Predictions of a model fitted to DFT for possibly hypothetical materials (not first-principles results)

When Gd2PtAl6Si4 (R-3m) is calculated with ML-r2SCAN, the predicted band gap is 0.0 eV. We ran ML-r2SCAN+rVV10 on Sr2GeSe2S2 (P21/m) and found that its effective mass of holes is 0.7 mₑ.